Predictions of a model fitted to DFT

Calculations on intermetallic Ga3Ir [P4/mmm] with ML-r²SCAN yield a transverse sound speed of 2.02 km/s.
Calculations on intermetallic V4Nb3Ru [P4/mmm] with ML-r²SCAN yield a sunlight absorbed by an opaque piece of 33.1 %.